# ML estimates for real and hypothetical materials (not calculations)

crystal & symmetry & case & functional & remark & result \\
\hline
C₁₄H₁₈O₄ & P2₁ & migration of the hydrogen vacancy, ion charge: 2, path: the easiest & ML-r2SCAN on a learned potential's paths & - & E_m 0.6 eV \\
RbF(100) [Fm3̄m] on a TiO₂(100) [P4₂/mnm] substrate & - & - & ML-r2SCAN+rVV10 with HSE06 band edges & - & barrier height for holes going from RbF to TiO₂ 0.7 eV \\
β-Al0.5Ga1.5O3/β-Al0.75In0.5Ga0.75O3 on β-Al0.75In0.5Ga0.75O3(−201) & - & - & an ML model of a dielectric-dependent hybrid + SOC & this method failed a lab check & barrier height for electrons going from β-Al₀.₅Ga₁.₅O₃ to β-Al₀.₇₅In₀.₅Ga₀.₇₅O₃ 0.0 eV \\
SrZn11Ga & C2/m & Ga and Sr on each other's sites, charge: 0 & ML-r2SCAN & - & defect formation energy E_form of a closely spaced antisite pair 2.2 eV \\
C₁₄H₁₃TeN₂O₃ & P1̄ & - & ML-r2SCAN+rVV10 & - & hole effective mass m_h* 6 m0 \\
interface of NaTa₀.₅Sb₀.₅O₃ with SrTiO₃ on a (001) AgNbO₃ substrate & - & - & an ML model of a dielectric-dependent hybrid + SOC & this method failed a lab check & barrier height for holes going from NaTa₀.₅Sb₀.₅O₃ to SrTiO₃ -0.9 eV \\
FeN3 & Pnma & neutral Fe vacancy, Fe-rich & ML-r2SCAN & - & formation energy E_f 1.2 eV \\
MoGa₂O₆ & Pnma & - & ML-r2SCAN+rVV10 & - & hole effective mass m_h* 4 m0 \\